Estimated by a model fitted to DFT

| Formula | Functional | Remark | Ideal work of separation [J/m^2] |
|---|---|---|---|
| hexagonal ZnS (10-10) on top of Cu₂CdSiS₄ (010) | ML-r2SCAN+rVV10 | - | 0.56 |
| P6422 TaSi2(10-10) on P63/mmc WS2(0001) | ML-r2SCAN+rVV10 | this method failed a lab check: work of separation | 0.86 |
| Tc (0001) on top of BaHI (001) | ML-r2SCAN+rVV10 | this method failed a lab check: work of separation | 0.78 |
| TaSi₂ (10-11) on top of TiAl₃ (101) | ML-r2SCAN+rVV10 | - | 3.25 |
| FeNi (101) on top of ZnTe (111)B | ML-r2SCAN+rVV10 | this method failed a lab check: work of separation | 1.48 |
| Mo (111) on top of KMgH₃ (110) | ML-r2SCAN+rVV10 | this method failed a lab check: work of separation | 1.81 |
| Sc(0001) on KBr(001) (rock salt structure) | ML-r2SCAN+rVV10 | this method failed a lab check: a work of adhesion's change between two substrates | 0.53 |
| cubic ZnS (110) on top of Ca₃AsN (100) | ML-r2SCAN+rVV10 | - | 1.37 |
| ZrSi₂ (001) on top of BaSb₂O₆ (11-20) | ML-r2SCAN+rVV10 | this method failed a lab check: work of separation | 2.66 |
| Pm-3m BaMoO3(111) on Imm2 Cu2SnTe3(121) | ML-r2SCAN+rVV10 | - | 1.93 |
| Ba₂PbO₄ (110) on top of BaAu₂P₄ (001) | ML-r2SCAN+rVV10 | - | 1.48 |
| RbLuO₂ (0001) on top of Na₂S₅ (110) | ML-r2SCAN+rVV10 | - | 0.42 |
| MoSe₂ (0001) on top of BP (111)B | ML-r2SCAN+rVV10 | - | 0.41 |
| MoSi₂ (110) on top of Cd (0001) | ML-r2SCAN+rVV10 | - | 1.59 |
| Pt3Sn(111) on RuO2(101) (rutile structure) | ML-r2SCAN+rVV10 | this method has passed no lab check, and failed one on pairs that react | 1.73 |
| Mg (0001) on top of Ag₂BaSnS₄ (010) | ML-r2SCAN+rVV10 | this method failed a lab check: work of separation | 0.98 |